crystal & space group & method & plasma frequency ω$_p$ [eV] \\
\hline
CoSiTa$_4$ & C2/c, no. 15 & ML-r2SCAN & 2.43 \\
Ba$_4$Ga$_8$GePt$_5$ & C2/m, no. 12 & ML-r2SCAN & 3.23 \\